Y3Ga8Fe4BiO24 (R3) by ML-r²SCAN+U shifted to the HSE06 gap -> direct optical absorption onset E_onset at 10 μm⁻¹ 4.13 eV
K3TmV2O8 (P-3m1) by ML-r²SCAN shifted to the HSE06 gap -> direct optical absorption onset E_onset at 10 μm⁻¹ 5.23 eV
Np2SeCl8 (Immm) by ML-r²SCAN+rVV10 shifted to the HSE06 gap -> direct optical absorption onset E_onset at 10 μm⁻¹ 2.70 eV
Cs3Ta(PuO4)2 (P-3m1) by ML-r²SCAN shifted to the HSE06 gap -> direct optical absorption onset E_onset at 10 μm⁻¹ 3.71 eV
Sr2PoO (P4/nmm) by ML-r²SCAN+rVV10 shifted to the HSE06 gap -> direct optical absorption onset E_onset at 10 μm⁻¹ 3.37 eV
Ba2AgMoO6 (C2/c) by ML-r²SCAN shifted to the HSE06 gap -> direct optical absorption onset E_onset at 10 μm⁻¹ 1.64 eV
Mg2ZnBN3 (P63/mmc) by ML-r²SCAN shifted to the HSE06 gap -> direct optical absorption onset E_onset at 10 μm⁻¹ 4.06 eV
Li2BaSiOS3 (Pc) by ML-r²SCAN shifted to the HSE06 gap -> direct optical absorption onset E_onset at 10 μm⁻¹ 5.57 eV
Pb3SnO6 (R3) by ML-r²SCAN shifted to the HSE06 gap -> direct optical absorption onset E_onset at 10 μm⁻¹ 2.51 eV
LiCeMo2O8 (P-4) by ML-r²SCAN+U shifted to the HSE06 gap -> direct optical absorption onset E_onset at 10 μm⁻¹ 5.45 eV
Li2ZnO2F (C2/m) by ML-r²SCAN shifted to the HSE06 gap -> direct optical absorption onset E_onset at 10 μm⁻¹ 4.25 eV
CaAg14Sn7Ge10Se32 (Pmn21) by ML-r²SCAN shifted to the HSE06 gap -> direct optical absorption onset E_onset at 10 μm⁻¹ 1.92 eV
cadmium gold oxide Cd3Au2O6 (Pmc21) by ML-r²SCAN shifted to the HSE06 gap -> direct optical absorption onset E_onset at 10 μm⁻¹ 3.47 eV
KGaAl2SnP4 (P3m1) by ML-r²SCAN+rVV10 shifted to the HSE06 gap -> direct optical absorption onset E_onset at 10 μm⁻¹ 2.81 eV
H3Ca2MoO6 (C2/m) by ML-r²SCAN+U shifted to the HSE06 gap -> direct optical absorption onset E_onset at 10 μm⁻¹ 3.75 eV
manganese magnesium sulfide Mn3MgS4 (I-42m) by ML-r²SCAN shifted to the HSE06 gap -> direct optical absorption onset E_onset at 10 μm⁻¹ 4.19 eV